Surrogate-model predictions

| Compound | Space group | Case | Functional | Result |
|---|---|---|---|---|
| TiO2 | P42/mnm | diffusing Ru interstitials with charge +1, rutile | ML-estimated HSE06 | rate-limiting migration barrier 1.56 eV |
| monoclinic ZrO2 | - | Mo(Zr) diffusing via V(Zr) in charge state -2 | ML-HSE06 | kinetic barrier to long-range diffusion 3.13 eV |
| SiGe | - | Fe atom at an interstitial site with charge +2, ordered zinc-blende | estimated r2SCAN | activation energy for migration 0.68 eV |
| SiO2 | P3221 | +1 state of interstitial B, α-quartz | ML-r2SCAN | migration barrier 1.43 eV |
| Si2N2O | - | Co atom at an interstitial site in charge state +3, orthorhombic | ML-predicted r2SCAN | activation energy for migration 0.67 eV |
| ZnSe | F-43m | C migration by the interstitial mechanism, zinc-blende, charge -2 | surrogate HSE06 | kinetic barrier to long-range diffusion 1.14 eV |
| SiC | - | mobile interstitial In with charge +1, 4H | ML-HSE06 | hopping barrier for long-range diffusion 2.26 eV |
| ZnTe | - | Sn in interstitial configuration carrying total charge +1, zinc-blende | estimated HSE06 | migration barrier 0.81 eV |
| ZnO | P63mc | Ti migration by the interstitial mechanism, wurtzite, charge +2 | estimated r2SCAN | diffusion barrier 1.13 eV |
| zinc-blende GaSb | - | W_int [0] | ML-estimated r2SCAN | migration barrier 1.21 eV |
| GeO2 | P42/mnm | As interstitial, q = +5, rutile | surrogate r2SCAN | hopping barrier for long-range diffusion 1.17 eV |
| Y3Al5O12 | - | mobile interstitial Pd in the +2 charge state, garnet | estimated HSE06 | migration barrier 0.99 eV |
| HfSiO4 | I41/amd | Mn atom at an interstitial site carrying total charge +1, zircon-type | surrogate HSE06 | migration barrier 0.69 eV |
| Ge | Fd-3m | vacancy-mediated Ni_Ge (V_Ge partner) with charge 0, diamond-cubic | surrogate HSE06 | activation energy for migration 1.03 eV |
| NiSi | Pnma | Pt(Si) diffusing via V(Si), orthorhombic | estimated r2SCAN | migration barrier 1.91 eV |
| AlAs | F-43m | Si_i in the -1 charge state, zinc-blende | ML-r2SCAN | kinetic barrier to long-range diffusion 0.9 eV |
| fcc Au | - | F in interstitial configuration | ML-estimated r2SCAN | energy barrier for diffusion (excluding formation) 0.34 eV |
| bixbyite Sc2O3 | - | Nb_Sc-V_Sc pair with charge -1 | estimated HSE06 | migration barrier 3.33 eV |
| MgO | Fm-3m | +1 state of interstitially diffusing Pt, rock-salt | estimated HSE06 | hopping barrier for long-range diffusion 0.69 eV |
| zinc-blende BAs | - | interstitially diffusing Ca in charge state +2 | surrogate r2SCAN | rate-limiting migration barrier 1.93 eV |
| Ni | Fm-3m | substitutional Lu on the Ni sublattice diffusing with a Ni vacancy, fcc | ML-predicted r2SCAN | migration barrier 1.53 eV |
| diamond | - | Pt_i [+2] | ML-predicted r2SCAN | kinetic barrier to long-range diffusion 4.21 eV |
| LaAlO3 | R-3c | Mn on interstitial sites carrying total charge +2, rhombohedral | estimated HSE06 | energy barrier for diffusion (excluding formation) 1.41 eV |
| ZrSiO4 | - | interstitial Fe atoms in the +2 charge state, zircon-type | ML-r2SCAN | migration barrier 0.48 eV |